Rough figures, taken from calculations and perturbed at random

Q: What does approximate r²SCAN give for migration of the Ti interstitial in ordered ferroelectric Hf0.5Zr0.5O2 (doubly positive, unpaired electrons: 2) (remark: r2SCAN's barrier changed by +0.37 eV from the smaller supercell to the larger, so it may not be converged in the cell's size; If the spin changes on the way, to 0 unpaired electrons, the barrier in r2SCAN could be as low as 2.49 eV; If the spin changes on the way, to 0 unpaired electrons, the barrier in HSE06 could be as low as 2.69 eV)?
A: The E_mig along [1 0 0] is 2.52 eV.

Q: What does approximate HSE give for the B_Ga-B_Ga associate in wurtzite gallium mononitride (space group P63mc, no. 186)?
A: The complex binding energy (> 0 is attractive) for p-type limit, E_F = E_v is 0.55 eV.

Task: estimate the approximate HSE result for Ge on La's site next to Ge on La's site in hexagonal La2O3 (space group P-3m1).
Answer: complex binding energy (> 0 is attractive) for (Ge_La-Ge_La)^{••} formed from Ge_La^{•} + Ge_La^{•} 0.01 eV

Q: What does approximate HSE give for the C_O-C_O associate in m-zirconium(IV) oxide (remark: a level of C_O–C_O may be missing)?
A: The complex binding energy (> 0 is attractive) for (C_O-C_O)^{×} formed from C_O′′ + C_O^{••} is 4.96 eV.

Q: What does approximate HSE give for the Hf_Si-B_Si associate in alpha-quartz silicon(IV) oxide (remark: the host may rearrange around B_Si–Hf_Si(+1))?
A: The complex binding energy (> 0 is attractive) for (B_Si-Hf_Si)^{•} formed from B_Si^{•} + Hf_Si^{×} is 0.69 eV.

Task: estimate the approximate HSE result for the V_Si-Ga_Si associate in 4H-carborundum (remark: Ga_Si–v_Si(-1) can rearrange into a lower defect; Ga_Si–v_Si can rearrange into a lower defect; v_Si can rearrange into a lower defect).
Answer: complex binding energy (> 0 is attractive) for (Ga_Si-V_Si)′ formed from Ga_Si′ + V_Si^{×} -0.63 eV

Q: What does approximate HSE give for Cl on O's site next to a vacancy of O in α-Al2O3 (space group R-3c)?
A: The complex binding energy (> 0 is attractive) for (Cl_O-V_O)^{•} formed from Cl_O^{•} + V_O^{×} is -0.04 eV.

Task: estimate the approximate HSE result for Ti migration by the interstitial mechanism in Y2O3 (space group Ia-3) (bixbyite, charge +4) (remark: r2SCAN's barrier changed by -0.51 eV from the smaller supercell to the larger, so it may not be converged in the cell's size).
Answer: migration barrier in all three dimensions 1.78 eV